Crystal & Space group & Method & Result \\
\hline
Ta₂Ti₄Co₅C₈ & P4/nmm & ML-r2SCAN meta-GGA & hyperbolic spectral bandwidth Δ(ħω) 0.000 eV \\
Sc₂Te₅O₁₃ & P-1 & ML-r²SCAN+rVV10 shifted to the HSE06 gap & ideal solar cell efficiency for a 0.5 μm thick absorber with direct absorption only 0.0 % \\